Estimates, from a fitted model

Columns: ML-estimated mean atomic volume [Å³]; ML-estimated formation enthalpy [eV atom⁻¹]; ML-estimated thermal conductivity [W/(m K)]
MgH6S4N8 | 12.91, 0.02, 2.29
intermetallic SrCdAl | 27.8, -0.29, 16.2
TlICl2 | 32.9, -0.68, 0.52
Mg3S (magnesium sulfide) | 20.2, -0.73, 37.9
LaSZn2 | 20.8, -1.13, 18.5
RbAsPbS4 | 27.8, -0.57, 0.74
Mn2MgP2 (manganese magnesium phosphide) | 16.84, -0.68, 4.23
Ba3CeTi2S9 (barium cerium titanium sulfide) | 24.3, -2.03, 0.461
Tl5Ag14Se10 | 23.1, -0.20, 0.231
RbLi7Te2O8 | 13.45, -1.92, 1.46
Br4C4K3O2Re | 24.8, -0.90, 1.03
O4SeBr4 | 23.2, -0.32, 1.07
LiHo0.5Ga0.5O2 (lithium holmium gallium oxide) | 11.39, -2.80, 4.93
CsSn0.13Ge0.87Br3 | 36.3, -1.29, 0.418
K3Nb2Ag3S8 (potassium niobium silver sulfide) | 26.1, -0.97, 0.81
(SeH4)2IrCl6 | 16.76, -0.52, 1.19